Estimates, from a fitted model

For each compound: ML-estimated coefficient of linear thermal expansion [×10⁻⁶ K⁻¹]; ML-estimated nanoindentation hardness [HV]; ML-estimated isotropic shear modulus [GPa]; ML-estimated Debye temperature [K]; ML-estimated total thermal conductivity [W/(m K)]
Cd2Sb0.9Bi0.1 | 22 114 12.1 138 5.5
ScTaO4 | 4.8 856 87 510 5.1
Cd0.96Mg0.04 | 30 59 19.4 193 65
ScBr3 | 24 95 10.0 165 1.7
Na0.99Fe0.51Ni0.49O2 | 11 615 57 492 5.7
NbCoSb | 10 650 70 342 10
Ce0.91Nd0.09O1.85 (Fm-3m) | 11 865 79 446 8
LiAlS2 | 9 284 23.4 420 10
CsK5Se3 | 31 43.7 7.7 171 1.5
Rb2ZnF4 | 22 152 19.8 285 1.8
Nd2FeSbO7 (Imma) | 7.6 1062 80 470 3.1
Cs2P | 33 101 7.1 127 0.59
Ho2MgO4 | 9 863 74 439 3.5
ZnCoGeO4 | 9 859 68 518 4.0
P2Te3 | 18 183 17.2 176 1.6
LiNdGeS4 | 13 306 22.7 286 1.4